{"compound": "CdSi2Pd10I", "space_group": "Pm, no. 6", "method": "ML-r²SCAN", "Debye temperature [K]": 247}
{"compound": "Hf3AgCo2", "space_group": "P4/mmm, no. 123", "method": "ML-r²SCAN", "Debye temperature [K]": 291}
{"compound": "V3MnN3", "space_group": "Cmcm", "method": "ML-r²SCAN", "Debye temperature [K]": 774}
{"compound": "LiRhO2", "space_group": "P63/mmc", "method": "ML-r²SCAN", "Debye temperature [K]": 474}
{"compound": "CuTi3Se6", "space_group": "R-3, no. 148", "method": "ML-r²SCAN", "Debye temperature [K]": 304}
{"compound": "CuHfTaTe5", "space_group": "C2/m, no. 12", "method": "ML-r2SCAN+rVV10", "Debye temperature [K]": 175}
{"compound": "Ba2ZnHfSe5", "space_group": "Cmc21, no. 36", "method": "ML-r2SCAN+rVV10", "Debye temperature [K]": 221}
{"compound": "Mg2Ti15Zn4Se3", "space_group": "Immm", "method": "ML-r²SCAN", "Debye temperature [K]": 420}
{"compound": "YMgNi2Ga2", "space_group": "P-3m1, no. 164", "method": "ML-r²SCAN", "Debye temperature [K]": 355}
{"compound": "Ag2TiCaS4", "space_group": "Pmn21", "method": "ML-r²SCAN", "Debye temperature [K]": 183}
{"compound": "Li4Zr2Ge3O12", "space_group": "R-3c", "method": "ML-r²SCAN", "Debye temperature [K]": 535}
{"compound": "La2GaIn3", "space_group": "P4/mmm, no. 123", "method": "ML-r²SCAN", "Debye temperature [K]": 229}
{"compound": "CaV4AgBi3O17", "space_group": "R3m, no. 160", "method": "ML-r²SCAN", "Debye temperature [K]": 304}
{"compound": "AgCoSiS4", "space_group": "Imma", "method": "ML-r²SCAN", "Debye temperature [K]": 425}
{"compound": "Ce3Al5", "space_group": "Cmcm", "method": "ML-r²SCAN", "Debye temperature [K]": 288}
{"compound": "Ag2CdGeS4", "space_group": "P3m1, no. 156", "method": "ML-r²SCAN", "Debye temperature [K]": 202}